Surrogate-model predictions

- ceria (CeO2) (Fm-3m), Ti on Ce's site next to interstitial Na: ML-predicted hybrid DFT (HSE06) pair binding energy ((Ti(Ce)–Na(i)) (q = 0) formed from Ti(Ce) (q = -1) + Na(i) (q = +1), isolated defects minus complex) 0.69 eV
- alpha-Al2O3 (R-3c), O on Al's site next to Te on O's site: ML-estimated hybrid DFT (HSE06) pair binding energy ((O(Al)–Te(O)) (q = +1) formed from O(Al) (q = +1) + Te(O) (q = 0), isolated defects minus complex) 3.17 eV
- monoclinic InGaZnO4 (P2/m), nearest-neighbor Sn(Ga)–Na(i) pair, an ordered alloy: estimated hybrid DFT (HSE06) pair binding energy (neutral pair from neutral constituents, isolated defects minus complex) -0.34 eV
- 2H-MoS2 (P6_3/mmc), nearest-neighbor Cu(Mo)–C(i) pair: ML-estimated hybrid DFT (HSE06) pair binding energy (EF = Ev + Eg/2, isolated defects minus complex) 2.76 eV
- diamond cubic Si, nearest-neighbor Ag(Si)–In(Si) pair: surrogate hybrid DFT (HSE06) pair binding energy (neutral pair from neutral constituents, isolated defects minus complex) 1.4 eV
- hexagonal La2O3, nearest-neighbor F(O)–Ni(La) pair: estimated hybrid DFT (HSE06) pair binding energy ((F(O)–Ni(La)) (q = -1) formed from F(O) (q = +1) + Ni(La) (q = -2), isolated defects minus complex) 0.62 eV
- zinc-blende GaSb (F-43m), interstitial F next to interstitial F: estimated hybrid DFT (HSE06) pair binding energy ((F(i)–F(i)) (q = -2) formed from F(i) (q = -1) + F(i) (q = -1), isolated defects minus complex) -0.05 eV
- c-BN, nearest-neighbor Ba(B)–Na(B) pair: ML-estimated hybrid DFT (HSE06) pair binding energy ((Ba(B)–Na(B)) (q = -1) formed from Ba(B) (q = 0) + Na(B) (q = -1), isolated defects minus complex) 2.33 eV
- tetragonal HfSiO4 (I4_1/amd), nearest-neighbor C(Hf)–Si(Hf) pair: ML-predicted hybrid DFT (HSE06) pair binding energy ((C(Hf)–Si(Hf)) (q = +2) formed from C(Hf) (q = +1) + Si(Hf) (q = +1), isolated defects minus complex) 1.17 eV
- monoclinic ZrO2 (P2_1/c), nearest-neighbor S(O)–Y(Zr) pair: ML-hybrid DFT (HSE06) pair binding energy (n-type limit, EF = Ec, isolated defects minus complex) 0.12 eV
- 2H-AlN, nearest-neighbor Cl(N)–Ti(Al) pair: ML-hybrid DFT (HSE06) pair binding energy ((Cl(N)–Ti(Al)) (q = 0) formed from Cl(N) (q = 0) + Ti(Al) (q = 0), isolated defects minus complex) 1.46 eV
- bixbyite In2O3, nearest-neighbor Sr(In)–V(In) pair: estimated hybrid DFT (HSE06) pair binding energy ((Sr(In)–V(In)) (q = 0) formed from Sr(In) (q = -1) + V(In) (q = +1), isolated defects minus complex) 1.56 eV